These calculated values have been blurred a little, so none is exact

With approximate HSE06, we obtain for a complex of fluorine substituting for oxygen and a niobium atom occupying a hafnium site in monoclinic HfO2 (remark: some electrons of F_O–Nb_Hf(-3) may be the host's own) a ε(0/-3) − E_V of 5.41 eV.